Machine-learning estimates, not calculations

According to ML-predicted r2SCAN+rVV10, an IrGe(001)/Si(100) stack (remark: this method failed a lab check: work of separation) has a W_sep of 2.56 J m⁻².

According to ML-predicted r2SCAN+rVV10, a VH₂(110)/CuGaS₂(101) stack (remark: this method failed a lab check: work of separation) has a W_sep of 1.31 J m⁻².

According to ML-predicted r2SCAN+rVV10, a ThSe(100)/Fe₂B(101) stack has a W_sep of 2.7 J m⁻².

At the ML-predicted r2SCAN+rVV10 level, a Ti₉Se₂(010)/MnO(100) stack (remark: this method failed a lab check: work of separation) shows a W_sep of 1.6 J m⁻².

According to ML-predicted r2SCAN+rVV10, a TiO(201)/Au(110) stack has a W_sep of 2.76 J m⁻².

At the ML-predicted r2SCAN+rVV10 level, F-43m CdSe(100) on P4/nmm ThOTe(001) shows a W_sep of 0.43 J m⁻².

At the ML-predicted r2SCAN+rVV10 level, a ScB₁₂(110)/HfO₂(010) (Pbca) stack (remark: this method failed a lab check: work of separation) shows a W_sep of 2.6 J m⁻².

At the ML-predicted r2SCAN+rVV10 level, Pnma ScAlO3(110) on Pnma SrCaGe(100) shows a W_sep of 1.6 J m⁻².

At the ML-predicted r2SCAN+rVV10 level, a Pd₂Si(101̄0)/ZnO(101̄0) stack (remark: this method failed a lab check: work of separation) shows a W_sep of 1.75 J m⁻².

At the ML-predicted r2SCAN+rVV10 level, a TiRu(111)/NiSb(101̄1) stack shows a W_sep of 3.86 J m⁻².

According to ML-predicted r2SCAN+rVV10, a tetragonal YSi₂(001)/MgAl₂O₄(100) stack (remark: this method failed a lab check: work of separation) has a W_sep of 1.73 J m⁻².

According to ML-predicted r2SCAN+rVV10, P6/mmm TaB2(10-11) on Immm CsS(011) (remark: this method failed a lab check: work of separation) has a W_sep of 0.39 J m⁻².

According to ML-predicted r2SCAN+rVV10, a Ni₂B(101)/Zr₂Si(101) stack has a W_sep of 4.16 J m⁻².

According to ML-predicted r2SCAN+rVV10, a TiRe(100)/LaRh(001) stack has a W_sep of 3.59 J m⁻².

According to ML-predicted r2SCAN+rVV10, a TaO₂(100)/Ba₂Bi₂O₅(101̄) stack (remark: this method failed a lab check: work of separation) has a W_sep of 0.47 J m⁻².

According to ML-predicted r2SCAN+rVV10, a Ta₂C(0001)/SrSi₆N₈(010) stack (remark: this method failed a lab check: work of separation) has a W_sep of 3.34 J m⁻².